A fitted model's guesses for possibly hypothetical materials (not first-principles results):

Q: What does ML-r2SCAN give for AgGeInO4 (space group Imma)?
A: The CB1–CB2 separation is 2.84 eV.

Q: What does ML-r2SCAN give for MgGeTiO5 (space group C2/c, No. 15)?
A: The CB1–CB2 separation is 0.20 eV.

Task: estimate the ML-r2SCAN result for K2AlBrF4 (space group P4/mmm, No. 123).
Answer: CB1–CB2 separation 1.85 eV

Task: estimate the ML-r2SCAN result for Sb2ZnB2O7 (space group Pba2).
Answer: CB1–CB2 separation 0.21 eV

Task: estimate the ML-r2SCAN+rVV10 result for C14H6CoTlN2O8 (space group I4_1/a, No. 88).
Answer: CB1–CB2 separation 0.01 eV

Q: What does ML-r2SCAN+rVV10 give for Ba3Se2Te (space group Immm, No. 71)?
A: The CB1–CB2 separation is 0.46 eV.

Q: What does ML-r2SCAN+rVV10 give for ordered Na0.875Li0.125HCl2 (space group I4/mcm, No. 140)?
A: The CB1–CB2 separation is 0.47 eV.

Task: estimate the ML-r2SCAN result for ordered In1.5Ga0.5F3 (space group Fm-3m, No. 225).
Answer: CB1–CB2 separation 0.87 eV

Q: What does ML-r2SCAN+rVV10 give for Cs2AgYBr4Cl2 (space group P1, No. 1)?
A: The CB1–CB2 separation is 0.30 eV.

Q: What does ML-r2SCAN+rVV10 give for V3SbO10 (space group Pc, No. 7)?
A: The CB1–CB2 separation is 0.07 eV.

Task: estimate the ML-r2SCAN+rVV10 result for Ba2Mg4Zn4TeP6 (space group P4/mbm).
Answer: CB1–CB2 separation 0.31 eV

Q: What does ML-r2SCAN give for scheelite-type NaBiMo2O8 (space group I-4, No. 82)?
A: The CB1–CB2 separation is 0.36 eV.

Q: What does ML-r2SCAN give for Ba3Te2O9 (space group P6_3/mmc, No. 194)?
A: The CB1–CB2 separation is 0.41 eV.

Task: estimate the ML-r2SCAN+rVV10 result for C10H24CdCl2As4S2 (space group P-1, No. 2).
Answer: CB1–CB2 separation 0.09 eV

Task: estimate the ML-r2SCAN result for barium nickel tin sulfide (BaNi2SnS4) (space group P3_121, No. 152).
Answer: CB1–CB2 separation 0.08 eV

Q: What does ML-r2SCAN+rVV10 give for calcium indium iodide (CaIn2I4) (space group C2/m, No. 12)?
A: The CB1–CB2 separation is 0.41 eV.

Q: What does ML-r2SCAN+rVV10 give for magnesium thorium selenide (MgTh2Se6) (space group P-31m, No. 162)?
A: The CB1–CB2 separation is 0.25 eV.

Task: estimate the ML-r2SCAN result for Cs2CaO4N4H20 (space group I4_1/a, No. 88).
Answer: CB1–CB2 separation 1.20 eV

Task: estimate the ML-r2SCAN+rVV10 result for Ag2SrBr4 (space group C2/m).
Answer: CB1–CB2 separation 1.73 eV

Task: estimate the ML-r2SCAN+rVV10 result for B12H20N2O6 (space group P21).
Answer: CB1–CB2 separation 0.04 eV

Task: estimate the ML-r2SCAN+rVV10 result for C11H16Cl2N2O2Ca (space group P-1, No. 2).
Answer: CB1–CB2 separation 0.06 eV

Task: estimate the ML-r2SCAN result for scandium platinum bismuth antimonide (Sc2Pt2BiSb) (space group Pmmn, No. 59).
Answer: CB1–CB2 separation 0.04 eV

Q: What does ML-r2SCAN+rVV10 give for Se10H18O4Ti (space group P-1)?
A: The CB1–CB2 separation is 0.07 eV.

Task: estimate the ML-r2SCAN result for Al11O15N (space group P1, No. 1).
Answer: CB1–CB2 separation 2.12 eV

Q: What does ML-r2SCAN give for BaIn2HfO6 (space group R3)?
A: The CB1–CB2 separation is 2.49 eV.

Q: What does ML-r2SCAN give for CdSO3 (space group P2_1/c, No. 14)?
A: The CB1–CB2 separation is 0.23 eV.

Q: What does ML-r2SCAN give for ordered B2Te2Se0.5S0.5 (space group Pca2_1, No. 29)?
A: The CB1–CB2 separation is 0.10 eV.

Q: What does ML-r2SCAN give for Ba3BiV3O12 (space group C2/m)?
A: The CB1–CB2 separation is 0.05 eV.

Task: estimate the ML-r2SCAN result for Na2PrInTePdO9 (space group P-31c, No. 163).
Answer: CB1–CB2 separation 0.00 eV

Task: estimate the ML-r2SCAN+rVV10 result for CH6GeI3N3 (space group I-4m2).
Answer: CB1–CB2 separation 0.28 eV

Task: estimate the ML-r2SCAN+rVV10 result for C11H10Nb2O5S (space group P-1, No. 2).
Answer: CB1–CB2 separation 0.04 eV

Q: What does ML-r2SCAN give for Sr3BiP3O12 (space group C2/m, No. 12)?
A: The CB1–CB2 separation is 0.25 eV.